According to ML-r2SCAN meta-GGA, GdB$_2$O$_4$(OH) in P-3m1 has an electron band mass of 16 mₑ.